Output of a DFT surrogate for possibly hypothetical materials (not calculations)

We ran ML-r2SCAN+rVV10 on a (001) slab of N12Cl10 (P21/c, #14) and found that its ionization energy is 7.20 eV.

We ran ML-DFT (r2SCAN) on a (10-1) slab of ZnAu2SnS4 (C2/m, #12) and found that its ionization energy is 5.86 eV.

We ran ML-r2SCAN+rVV10 on a (01-18) slab of ZnInPSe (R3m, #160) and found that its ionization energy is 5.61 eV.

We ran ML-DFT (r2SCAN) on a (001) slab of Cu2AuPS4 (I-42m, #121) and found that its ionization energy is 5.05 eV.